A fitted model's guesses for real and hypothetical materials:

ML-r2SCAN, quasi-harmonic to first order run on AlO3Sm perovskite finished: mean linear thermal expansion at 300 K by r2SCAN = 7.1 10⁻⁶/K
ML-r2SCAN with HSE06 band edges run on monoclinic As3Cd2SbSi2 in C2, silicon on the cadmium site, growth conditions most conducive to defect formation (remark: further charges may be stable) finished: formation energy with Fermi level in mid gap = 1.62 eV
ML-r2SCAN+rVV10 run on monolayer GaSe on ZrSiSe finished: unrelaxed work of separation = 0.26 J/m²
ML-r2SCAN+rVV10 run on chromium(110)/ditungsten boride (101) (remark: this method failed a lab check) finished: work of separation = 4.82 J/m²